Estimated by a model fitted to DFT

Task: estimate the ML-estimated r2SCAN+rVV10 result for the TaB(001) (Cmcm)/TaRu(110) (P4/mmm) interface.
Answer: work of separation per unit area 5.75 J/m²